Machine-learning estimates, not calculations

A single N interstitial with Ba occupying one Al site as its nearest neighbour in α-Al2O3 was studied in ML-HSE06 (remark: shallow levels aren't counted), where its (-1/-2) level measured from the valence band maximum equals 4.37 eV.
Tellurium replacing an oxygen atom beside lutetium substituting for hafnium in monoclinic HfO2 was studied in ML-estimated HSE06 (remark: shallow levels aren't counted), where its transition level above valence band (+7/+5) equals 0.55 eV.
Ca on Al's site next to interstitial F in zinc-blende AlAs was studied in estimated HSE06 (remark: shallow levels aren't counted), where its transition level above valence band (0/-2) equals 0.98 eV.
One F atom in an interstitial position next to the Si interstitial in diamond cubic Si (Fd-3m) was studied in ML-HSE06 (remark: shallow levels aren't counted), where its energy of the +1/-1 transition above the valence band top equals 0.96 eV.
Within ML-predicted HSE06, a complex of substitutional Sn on the Al sublattice and a missing Al atom in wurtzite AlN (P63mc) (remark: shallow levels aren't counted) is found to have a transition level above valence band (-1/-2) of 2.4 eV.
Within ML-predicted HSE06, the 1NN complex of the Be_C substitutional defect with the N_i defect in 3C-SiC (F-43m) (remark: shallow levels aren't counted) is found to have a transition level for +1/0 relative to the VBM of 1.32 eV.
Within surrogate HSE06, a complex of germanium replacing a hafnium atom and a nitrogen interstitial in HfSiO4 (I41/amd) (remark: shallow levels aren't counted) is found to have a (-3/-4) level measured from the valence band maximum of 5.92 eV.
The C_Mg-In_Mg pair in MgO (Fm-3m) was studied in surrogate HSE06 (remark: shallow levels aren't counted), where its energy of the -2/-3 transition above the valence band top equals 6.09 eV.
Within ML-estimated HSE06, phosphorus at a gallium site next to an extra, interstitial lithium atom in β-Ga2O3 (remark: shallow levels aren't counted) is found to have a +3/+1 charge-state transition energy above the VBM of 3.22 eV.
Within ML-estimated HSE06, the C_Ga substitutional defect as a nearest neighbour of Te at a site normally held by N in hexagonal GaN (remark: shallow levels aren't counted) is found to have a +2/+1 ionization level above the VBM of 2.7 eV.
In on Ge's site next to Ti on Ge's site in rutile GeO2 was studied in surrogate HSE06 (remark: shallow levels aren't counted), where its position of the 0/-1 level above the VBM equals 0.36 eV.
A single Cr interstitial adjacent to Al at a site normally held by Zn in zinc-blende ZnS (F-43m) was studied in ML-estimated HSE06 (remark: shallow levels aren't counted), where its ε(+2/+1) above the valence band maximum equals 1.62 eV.